4H-SiC with an a-Ga<sub>0.9</sub>Be<sub>0.1</sub>O<sub>1.45</sub> overlayer by ML-r2SCAN with hybrid band edges (remark: a learned potential made the glass; this method failed a lab check) → conduction band offset (barrier for electrons) -0.88 eV
4H-SiC with an a-Be<sub>0.7</sub>Si<sub>0.3</sub>O<sub>1.3</sub> overlayer by ML-r2SCAN with hybrid band edges (remark: a learned potential made the glass; this method failed a lab check) → conduction band offset (barrier for electrons) 2.29 eV